Neural-network predictions for materials that may not exist:

Calculations on melt-quenched amorphous Ga<sub>28</sub>Se<sub>35</sub>Te<sub>37</sub> with ML-r²SCAN+rVV10 (remark: a learned potential made the glass) yield a density of 5.1 g/cm³.